Learned estimates of DFT results for known or invented materials (not first-principles results).

ML-DFT (PBEsol) gives tetragonal AlWP (P4/nmm, #129) an energy of formation of -0.38 eV/atom.
ML-r2SCAN+rVV10 with HSE06 band edges gives the P63/mmc Mg(10-11)/R-3m Ca2AsI(10-11) contact (remark: this method failed a lab check) an electron barrier of 0.69 eV.
ML-HSE06+SOC predicts that the junction between ZnxCd1−xSe (x = 0.3125) and AlP grown on InP(001) (remark: this method failed a lab check) has a hole barrier from the first layer into the second of -0.22 eV.
ML-HSE06+SOC predicts that the junction between HgxCd1−xS (x = 0.5) and In0.3125Al0.6875As0.5625Sb0.4375 grown on AlAs0.25Sb0.75(001) (remark: this method failed a lab check) has a hole barrier from the first layer into the second of -0.90 eV.
ML-r2SCAN meta-GGA gives hexagonal BeHf6Sb2 (P-62m, #189) an estimated band gap of 0.00 eV.
ML-r2SCAN meta-GGA gives a neutral bismuth vacancy in trigonal Ir2BiO6 (P-31m, #162) (Bi-rich conditions) a defect formation energy of 4.31 eV.
ML-r2SCAN+rVV10 predicts that RbCeGeSe4 (I212121) has an energy of formation of -1.32 eV/atom.
ML-r2SCAN with HSE06 band edges gives nickel at the hafnium position in orthorhombic HfO2 (Pca21, #29) (remark: further charges may be stable) a transition level above valence band (0/-1) of 1.31 eV.
ML-r2SCAN with HSE06 band edges predicts that Pd2Ge on diamond(111) (remark: this method failed a lab check) has an electron barrier of 4.18 eV.
ML-r2SCAN+rVV10 predicts that Ir(111) on LiTaO3(11−20) (lithium niobate structure) (remark: this method failed a lab check) has a work of separation of 1.57 J/m².
ML-RPBE gives a (10-1)-oriented monoclinic Tc2NiKO8 surface (C2/m, #12) an adsorption energy of CO by RPBE of -0.32 eV.
ML-r2SCANh predicts that triclinic Zn4CdHg3Si6As12S2 (P1, #1) (remark: without LO-TO splitting) has a top optical phonon of 441 cm-1.
ML-r2SCAN meta-GGA gives melt-quenched amorphous Fe53Co18B16Mg13 (remark: a learned potential made the glass) a density of 6.51 g/cm³.
ML-r2SCAN+rVV10 predicts that amorphous As34Se37S29 (remark: a learned potential made the glass) has a formation energy of -0.02 eV/atom.
ML-r2SCAN on a learned potential's paths gives Mg migration by the interstitial mechanism in Mg3SrO4 (Cm) (charge: 2, path: the easiest) a migration barrier of 0.78 eV.
ML-r2SCAN+rVV10 predicts that triclinic C15H11BrO (P-1, #2) has an energy of formation of -0.03 eV/atom.
ML-r2SCAN meta-GGA gives Ta2Si on c-BN(110) an interface energy of 3.96 J/m².
an ML model of a dielectric-dependent hybrid+SOC gives the junction between CaSnxGe1−xO3 (x = 0.5) and KTaxSb1−xO3 (x = 0.25) grown on KTa0.5Nb0.5O3(001) (remark: this method failed a lab check) an electron barrier from the first layer into the second of -1.30 eV.
ML-HSE06+SOC predicts that InAs0.9375Sb0.0625/In0.5Al0.5As on AlSb(001) (remark: this method failed a lab check) has an electron barrier from the first layer into the second of 0.61 eV.
ML-r2SCAN+rVV10 with HSE06 band edges predicts that the P42/mnm CoGa3(001)/Pnma LaLuO3(100) contact (remark: this method failed a lab check) has an electron barrier of 2.90 eV.
ML-r2SCAN with HSE06 band edges gives ErAu on AlN(000-1) (remark: this method failed a lab check; 4f levels left out) an electron barrier of 2.00 eV.
ML-r2SCAN meta-GGA predicts that a (107)-oriented tetragonal In2Ir3Mn2 surface (I4/mmm, #139) has a work function of 4.59 eV.
ML-r2SCAN, from the Fermi surface predicts that CaY3Ag4 (P4/mmm) has a mean plasma frequency of 4.88 eV.
ML-r2SCAN+rVV10 with HSE06 band edges predicts that the R-3m NaInS2(10-14)/I-42d CuAlSe2(110) heterointerface has a valence offset (film less substrate) of -1.59 eV.
ML-r2SCAN+rVV10 gives glassy 78.7SiO2-14.9GeO2-3.2B2O3-3.2La2O3 (mol%) (remark: a learned potential made the glass) a density of 2.67 g/cm³.
ML-r2SCAN meta-GGA gives cubic WMgCaBaO6 (F-43m, #216) a static permittivity of 31.2.
ML-r2SCAN meta-GGA gives Cu/Y site exchange in tetragonal Cu2YAs4 (I41/a, #88) (charge: 0) an energy to exchange two nearby atoms of 2.66 eV.
ML-r2SCAN+U and HSE06 predicts that orthorhombic AlCuF5 (Immm, #71) has a static permittivity of 5.42.
ML-r2SCAN+rVV10 predicts that the dilute limit of Ga doping in rhombohedral Bi (R-3m, #166) has a heat of solution from its element of 0.59 eV.
ML-r2SCAN+rVV10 with HSE06 band edges predicts that Bi(01-12)/monolayer BiOBr (remark: this method failed a lab check) has an electron barrier of -0.34 eV.
ML-r2SCAN meta-GGA predicts that LiBiW2O8 (Pmma) (remark: without LO-TO splitting) has a top optical phonon of 955 cm-1.
an ML model of a learned potential gives amorphous Sb35Si7Te58 a density of 5.63 g/cm³.